Predictions of a model fitted to DFT for materials that may not exist (not simulated directly):

When Au9NiSc2 (P4/mmm) is calculated with ML-r2SCAN, the density of states at the Fermi level is 0.44 per eV per atom.